## Rh<sub>4</sub>Pt<sub>6</sub>PdSc<sub>3</sub>Pr<sub>4</sub> (space group Cc)
ML-r2SCAN results
density of states at the Fermi level: 0.45 per eV per atom

## O<sub>3</sub>Mn<sub>5</sub> (space group Cmmm)
ML-r2SCAN results
density of states at the Fermi level: 0.23 per eV per atom

## RhBi<sub>5</sub>Ca (space group Pmm2)
ML-r2SCAN+rVV10 results
density of states at the Fermi level: 0.42 per eV per atom

## IrAgCr<sub>2</sub> (space group Cmmm)
ML-r2SCAN results
density of states at the Fermi level: 0.55 per eV per atom

## Ce<sub>6</sub>SbS<sub>12</sub> (space group R-3)
ML-r2SCAN+rVV10 results
density of states at the Fermi level: 1.1 per eV per atom

## Co<sub>3</sub>RhSr<sub>2</sub> (space group R-3m)
ML-r2SCAN results
density of states at the Fermi level: 0.57 per eV per atom

## PaCe<sub>2</sub>Se (space group R-3m)
ML-r2SCAN+rVV10 results
density of states at the Fermi level: 1.3 per eV per atom

## Mg2SnBi (space group P1)
ML-r2SCAN+rVV10 results
density of states at the Fermi level: 0.056 per eV per atom

## BiGa<sub>2</sub>Sr<sub>5</sub> (space group I4/mcm)
ML-r2SCAN+rVV10 results
density of states at the Fermi level: 0.40 per eV per atom

## InCo<sub>3</sub>Hf<sub>2</sub> (space group P6<sub>3</sub>/mmc)
ML-r2SCAN results
density of states at the Fermi level: 0.60 per eV per atom

## Zn<sub>2</sub>Mg<sub>3</sub> (space group Immm)
ML-r2SCAN results
density of states at the Fermi level: 0.29 per eV per atom

## Bi<sub>3</sub>GaY<sub>7</sub>Te<sub>3</sub>S<sub>3</sub> (space group P-4m2)
ML-r2SCAN+rVV10 results
density of states at the Fermi level: 0.26 per eV per atom

## Ag<sub>4</sub>Ir<sub>3</sub>Sc<sub>2</sub> (space group C2/m)
ML-r2SCAN results
density of states at the Fermi level: 0.51 per eV per atom

## InMnAs<sub>2</sub> (space group I-42d)
ML-r2SCAN+rVV10 results
density of states at the Fermi level: 0.33 per eV per atom

## PdNi<sub>3</sub>Fe<sub>3</sub>Ta (space group P-3m1)
ML-r2SCAN results
density of states at the Fermi level: 0.65 per eV per atom

## C₂FeTb₂ (space group Pnma, No. 62)
ML-r2SCAN results
density of states at the Fermi level: 0.42 per eV per atom